crystal, space group, case, method, remark, result
ScGeMoO6, "P4_2nm, tetragonal", "(1 1 0) surface, from the bulk band edges", ML-r2SCAN+U, -, IP 6.88 eV
TiS4C, "P2_12_12_1, orthorhombic", -, ML-r2SCAN+rVV10, -, static dielectric constant 12.2
ordered Mg0.5Zn1.5GaGe2P5, "Cc, monoclinic", "interstitial Mg diffusion, ion charge: 1, path: the easiest", ML-r2SCAN+rVV10 on a learned potential's paths, -, diffusion energy barrier 0.61 eV
Fe12Nb3Mn4HfY, "P4/mmm, tetragonal", "Nb and Mn on each other's sites, charge: 0", ML-r2SCAN meta-GGA, -, E_f (close antisite pair) -0.17 eV
ordered W0.875Mo0.125Se2, "P-6m2, hexagonal", Ta_W, ML-r2SCAN+rVV10 with HSE06 band edges, further charges may be stable, trap level E_t − E_v (0/1−) 0.10 eV
gadolinium diboride contact to AlGaN2(0001), -, -, ML-r2SCAN meta-GGA, -, specific interfacial energy 0.02 J/m^2
Sn3Na2K4Ge3P6, "Pmc2_1, orthorhombic", Sn_i, ML-HSE06 hybrid DFT, further charges may be stable, trap level E_t − E_v (1+/0) 0.84 eV
AuMg3Ba6, "P2_1/m, monoclinic", "neutral V_Mg, Mg-rich", ML-r2SCAN meta-GGA, -, defect formation enthalpy ΔH_f 0.34 eV
ErYO6Se, "P2_1, monoclinic", -, ML-r2SCAN+rVV10, 4f levels left out, predicted band gap E_g 3.59 eV
NbGaBa4O8, "P2_1/c, monoclinic", "neutral V_Ga, Ga-rich", ML-r2SCAN meta-GGA, -, defect formation enthalpy ΔH_f 7.14 eV
In2Ca5Sb6, "Pbam, orthorhombic", H_i, ML-r2SCAN+rVV10 with HSE06 band edges, further charges may be stable, trap level E_t − E_v (0/1−) 0.21 eV
Ti4PtTe8, "P-3m1, trigonal", (10-12) surface, ML-r2SCAN meta-GGA, -, work function Φ 4.84 eV